Estimates for ideal, clean interfaces

crystal	functional	remark	work of separation [J/m2]
P6/mmm TaB2(10-11) on Cmcm InVO4(010)	surrogate r2SCAN+rVV10	this method failed a lab check: work of separation	1.05
W(100) (Im-3m) with a TmIn$_3$(110) (Pm-3m) overlayer	surrogate r2SCAN+rVV10	-	3.36
PdCu$_3$(100) (Pm-3m) with a Ca(110) (Fm-3m) overlayer	surrogate r2SCAN+rVV10	-	2.37
NdCd(100) (Pm-3m) with a Fe(100) (Im-3m) overlayer	surrogate r2SCAN+rVV10	-	3.06
Ca(001)/Ta$_2$C(01−12) interface	surrogate r2SCAN+rVV10	this method has passed no lab check, and failed one on pairs that react	2.14
Pm-3m ScPd3(100) on Pnma SrSnO3(010)	surrogate r2SCAN+rVV10	this method failed a lab check: work of separation	3.27
Sr$_2$Sn(100) (Pnma) with a NaNO$_3$(10-11) (R-3c) overlayer	surrogate r2SCAN+rVV10	-	0.86
WSi$_2$(001) (I4/mmm) with a MnSb(10-11) (P6$_3$/mmc) overlayer	surrogate r2SCAN+rVV10	-	2.31